Values estimated by a neural network for real and hypothetical materials (not first-principles results)

Within ML-r2SCAN+rVV10, amorphous Ge-S-Ga-Si (15 at.% S, 12 at.% Ga and 9 at.% Si, balance Ge) (remark: a learned potential made the glass) is found to have a Young's modulus (Y) of 83 GPa.